Crystal; Method; Interface energy per unit area [J/m^2]
Ni4B3/InAs(110) interface; ML-DFT (r2SCAN); 1.23
Sr/AlP(001) interface; ML-DFT (r2SCAN); -1.26
Fe/AlN(10-10) interface; ML-DFT (r2SCAN); 4.62
ErAu2 on 3C-SiC(001); ML-DFT (r2SCAN); 1.77
Sn/InP(110) interface; ML-DFT (r2SCAN); 0.44
RhO2 on β-Ga2O3(100); ML-DFT (r2SCAN); 1.77
HfNi2Ga/GaN(0001) interface; ML-DFT (r2SCAN); 1.00
TaPd3/Si(001) interface; ML-DFT (r2SCAN); 0.09